# Properties predicted by machine learning for materials that may not exist (not calculations)

Calculations on ZnPd3Zr2 (space group P4mm) with ML-r2SCAN yield a reflectance at 450 nm of 46 %.
With ML-r2SCAN, we obtain for Sc3Zn3Ni5Sb12Pd (space group I4/mcm) a reflectance at 450 nm of 54 %.
With ML-r2SCAN, we obtain for SrRuSc (space group Imma) a reflectance at 450 nm of 51 %.
With ML-r2SCAN, we obtain for Zn6Ba2Li (space group Immm) a reflectance at 450 nm of 53 %.
Calculations on FeNiZr2Si (space group C2/m) with ML-r2SCAN yield a reflectance at 450 nm of 50 %.
Calculations on Y3AgDy3Sn2 (space group P-62m) with ML-r2SCAN yield a reflectance at 450 nm of 42 %.
Calculations on Pd12Y3Sb (space group P4/mmm) with ML-r2SCAN yield a reflectance at 450 nm of 54 %.
With ML-r2SCAN, we obtain for Mn6AgSi2 (space group C2/m) a reflectance at 450 nm of 49 %.
With ML-r2SCAN, we obtain for Rh8Ga3AlSc5Y3 (space group Cm) a reflectance at 450 nm of 47 %.
Calculations on RuMo3Cu3Al10Sc6 (space group R3) with ML-r2SCAN yield a reflectance at 450 nm of 51 %.
With ML-r2SCAN, we obtain for Pd4Y2SbAs3 (space group P-4m2) a reflectance at 450 nm of 47 %.
With ML-r2SCAN, we obtain for RuNb5Ga2 (space group Pbam) a reflectance at 450 nm of 56 %.
Calculations on Ag2Co (space group P4/nmm) with ML-r2SCAN yield a reflectance at 450 nm of 64 %.
With ML-r2SCAN, we obtain for Cu2Zr8YLa (space group R3) a reflectance at 450 nm of 59 %.
With ML-r2SCAN, we obtain for Sc2Ca6Na9Te2P14 (space group Cm) a reflectance at 450 nm of 31 %.
Calculations on Sc2Cu3PdSb4 (space group P-4m2) with ML-r2SCAN yield a reflectance at 450 nm of 56 %.
Calculations on Sn2IrSc (space group Cmcm) with ML-r2SCAN yield a reflectance at 450 nm of 49 %.
Calculations on In12Cu9Ni20Sn3Pd4 (space group P-3) with ML-r2SCAN yield a reflectance at 450 nm of 46 %.
With ML-r2SCAN, we obtain for CrCu2MgN (space group P4/mmm) a reflectance at 450 nm of 45 %.
With ML-r2SCAN, we obtain for La15Ga2Sb21Pd8Pt28Au (space group P2/m) a reflectance at 450 nm of 44 %.
With ML-r2SCAN, we obtain for CuV3 (space group Cmmm) a reflectance at 450 nm of 53 %.
Calculations on Sr4GeP (space group P4/mmm) with ML-r2SCAN yield a reflectance at 450 nm of 31 %.
With ML-r2SCAN, we obtain for InMg2La3 (space group Cmmm) a reflectance at 450 nm of 57 %.
With ML-r2SCAN, we obtain for LaMg2In2 (space group P4/mbm) a reflectance at 450 nm of 57 %.